A fitted model's guesses for materials that may not exist (not simulated directly).

Task: estimate the ML-r2SCAN, quasi-harmonic to first order result for AlZnIn7Ga7 (Pm).
Answer: αV/3 at 300 K (r2SCAN) 21.8 ppm/K

Q: What does ML-r2SCAN+rVV10 give for non-crystalline Ta59Se41 (remark: a learned potential made the glass)?
A: The Young's modulus E is 87 GPa.

Task: estimate the ML model of a dielectric-dependent hybrid + spin-orbit coupling result for the SrSn0.5Ti0.5O3/SrSnO3 interface grown on LaScO3(001) (remark: this method failed a lab check).
Answer: band offset CBM(SrSnO3) − CBM(SrSn0.5Ti0.5O3) -1.11 eV

Task: estimate the ML-r2SCAN result for ReNa2K3O6 (C2/m).
Answer: bulk modulus B 60 GPa

Q: What does ML-r2SCAN give for KY2H2Pt2 (I4/mmm)?
A: The bulk modulus B is 39.2 GPa.

Task: estimate the ML-HSE06 result for Fe on Ti's site in Ba4Ti3O10 (Fmm2) (remark: further charges may be stable).
Answer: (0/+) thermodynamic transition level above the valence band edge 0.67 eV

Q: What does ML-r2SCAN+rVV10 give for CrPtO4 (Cmmm)?
A: The rigidity modulus is 105 GPa.

Task: estimate the ML-r2SCANh result for Zn3TeSe2 (Cc).
Answer: static dielectric constant ε0 9.5